Surrogate-model predictions

Calculations on the W_Ga-Sc_Ga associate in β-Ga2O3 with ML-estimated HSE06 (remark: shallow levels aren't counted) yield a transition level above valence band (+1/0) of 3.53 eV. With surrogate HSE06, we obtain for the Sr_Si-B_Si associate in β-Si3N4 [P63/m, #176] (remark: shallow levels aren't counted) a transition level above valence band (+1/0) of 0.58 eV. Calculations on the N_i-B_C associate in 4H-SiC with surrogate HSE06 (remark: shallow levels aren't counted) yield a transition level above valence band (+1/0) of 1.32 eV. Calculations on interstitial H next to interstitial Ni in wurtzite AlN [P63mc] with surrogate HSE06 (remark: shallow levels aren't counted) yield a transition level above valence band (+1/0) of 3.26 eV. With estimated HSE06, we obtain for the K_i-O_Sb associate in zinc-blende GaSb (remark: shallow levels aren't counted) a transition level above valence band (+2/0) of 0.1 eV. Calculations on Mg on Sn's site next to Re on Sn's site in romarchite (SnO) with ML-estimated HSE06 (remark: shallow levels aren't counted) yield a transition level above valence band (+1/0) of 0.45 eV. With estimated HSE06, we obtain for P on Si's site next to interstitial N in HfSiO4 [I41/amd] (remark: shallow levels aren't counted) a transition level above valence band (+3/+2) of 1.4 eV. With surrogate HSE06, we obtain for a vacancy of Al next to a vacancy of Al in α-Al2O3 [R-3c] (remark: shallow levels aren't counted) a transition level above valence band (+1/0) of 0.92 eV. Calculations on the Zr_Hf-Lu_Hf associate in ferroelectric orthorhombic HfO2 with ML-estimated HSE06 (remark: shallow levels aren't counted) yield a transition level above valence band (+1/0) of 0.46 eV. With surrogate HSE06, we obtain for the Li_Si-Ca_Si associate in ZrSiO4 [I41/amd, #141] (remark: shallow levels aren't counted) a transition level above valence band (-1/-3) of 2.57 eV. Calculations on Al on Ti's site next to Te on O's site in anatase TiO2 [I41/amd] with ML-HSE06 (remark: shallow levels aren't counted) yield a transition level above valence band (+7/+5) of 1.03 eV. With ML-HSE06, we obtain for the Cr_i-Ag_Si associate in c-Si (remark: shallow levels aren't counted) a transition level above valence band (0/-1) of 0.89 eV.